## Na₅TlBr₆ (space group C2/m)
ML-HSE06 hybrid DFT results
predicted band gap: 4.53 eV

## Sc in Ni at 500 K
ML-r2SCAN meta-GGA results
grain boundary segregation free energy: -0.96 eV

## β-Ta₂N(0001)/NaCl-type TbN(100)
ML-r2SCAN+rVV10 with HSE06 band edges results
remark: this method failed a lab check; 4f levels left out
Ec − EF at the interface: -0.31 eV

## Ba2MnSb2 (space group Pnma)
ML-r2SCAN+rVV10 results
formation energy from the elements: -1.07 eV/atom

## hexagonal WC(101̄0)/SiO₂(001) (P4₁2₁2)
ML-r2SCAN+rVV10 with HSE06 band edges results
remark: this method failed a lab check
Ec − EF at the interface: 3.60 eV

## amorphous Ti₀.₅₂Zr₀.₄₁La₀.₀₇O₁.₉₆₅
ML-r2SCAN+rVV10 results
remark: a learned potential made the glass
elastic modulus (E): 126 GPa

## GeAs2Se4 (space group P42/m)
ML-r2SCAN and r2SCAN+rVV10 results
static relative permittivity: 8.8

## junction between In₀.₁₂₅Al₀.₁₈₇₅Ga₀.₆₈₇₅N and AlGaN (62.5% Al) (substrate: GaN(101̄0))
ML-HSE06+SOC results
remark: this method failed a lab check
hole barrier from In₀.₁₂₅Al₀.₁₈₇₅Ga₀.₆₈₇₅N into Al₀.₆₂₅Ga₀.₃₇₅N: 0.34 eV

## R-3m PtCoO2(0001) on I-42m Cu2ZnGeS4(001)
ML-r2SCAN+rVV10 with HSE06 band edges results
remark: this method failed a lab check
Ec − EF at the interface: 0.65 eV

## amorphous Bi₀.₅₈Al₀.₄₂O₁.₅
ML-r2SCAN+rVV10 results
remark: a learned potential made the glass
elastic modulus (E): 65 GPa

## silicon nitride (Si₃N₄) (space group P31c), P-on-Si substitution (P(Si))
an ML model of the study of a defect (r2SCAN, against HSE06's band edges, with one trapped carrier's self-interaction removed) results
remark: further charges may be stable
defect formation energy (DFE) with EF at the center of the band gap, under defect-favoring growth conditions: 1.37 eV

## ordered Cd₀.₁₂₅Zn₀.₈₇₅Te (space group F4̄3m)
ML-r2SCAN meta-GGA results
mean linear CTE at 300 K: 8.6 ppm/°C